Estimated by a model fitted to DFT

Crystal; Theory; Remark; Work of separation [J/m²]
iron (110) on top of Cu₂ZnGeTe₄ (100); ML-predicted r2SCAN+rVV10; this method failed a lab check: work of separation; 1.96
molybdenum disilicide (001) on top of Nb₅N₆ (10-10); ML-predicted r2SCAN+rVV10; -; 3.24
titanium disilicide (010) (Cmcm) on top of LuIr₂ (110); ML-predicted r2SCAN+rVV10; -; 4.87
chromium (110)/orthorhombic perovskite-structured lanthanum scandate (001) interface; ML-predicted r2SCAN+rVV10; this method failed a lab check: a work of adhesion's change between two substrates; 2.1
cubic zirconia (111) on top of CsAgO (110); ML-predicted r2SCAN+rVV10; -; 0.43
hexagonal lanthanum (0001) on top of CaCd₂As₂ (0001); ML-predicted r2SCAN+rVV10; this method failed a lab check: work of separation; 1.82
TiAlN₂ (001) [rock salt (100)] on top of titanium aluminide (001); ML-predicted r2SCAN+rVV10; -; 4.9
AuSn₄ (001) on top of Hf₃Al₃C₅ (0001); ML-predicted r2SCAN+rVV10; -; 1.92